Surrogate-model predictions

Compound  Method  Interfacial work of separation [J/m2]
KNdS2(0001)/RbYS2(0001) stack  ML-r2SCAN+rVV10  1.21
I4/mcm Ta2Ni(101) on P-6m2 WC(10-11)  ML-r2SCAN+rVV10  5.33